Machine-learning estimates, not calculations

When a single Ga atom replacing Al immediately neighbouring Cl at an interstitial site in wurtzite AlN is calculated with ML-estimated HSE06, the binding energy (positive if they attract) (Ga_Al(0) + Cl_i(+1) → Ga_Al–Cl_i(+1)) is 0.12 eV.
When the Cu interstitial immediately neighbouring C at an interstitial site in θ-Al2O3 is calculated with ML-HSE06, the complex binding energy with E_F at the conduction band's bottom is 1.13 eV.
We ran ML-estimated HSE06 on Ti substituting for Zr beside Sr substituting for Hf in HfZrO4 (space group Pc) (an ordered alloy) and found that its binding energy (positive if they attract) (Fermi level at mid-gap) is 0.32 eV.
We ran estimated r2SCAN on vacancy-assisted Nb on C sites (with V_C) in charge state -2 in diamond and found that its kinetic barrier to long-range diffusion is 8 eV.
When a complex of carbon at an antimony site and a copper interstitial in GaSb-I is calculated with estimated HSE06, the binding energy (positive if they attract) (C_Sb(-1) + Cu_i(+1) → C_Sb–Cu_i(0)) is 0.38 eV.
We ran ML-HSE06 on Ag on In's site next to Si on P's site in zinc-blende InP (remark: shallow levels aren't counted) and found that its location of ε(+2/0) above the valence band edge is 0.11 eV.
When C at an interstitial site and Be on the Ga sublattice on neighbouring sites in β-Ga2O3 is calculated with estimated HSE06, the complex binding energy for total charge -1 is 0.6 eV.
When the Ti_Si substitutional defect as a nearest neighbour of Cl at a site normally held by C in 4H-SiC is calculated with ML-predicted HSE06, the complex binding energy, Cl_C(+2) + Ti_Si(0) → Cl_C–Ti_Si(+2) is 1.46 eV.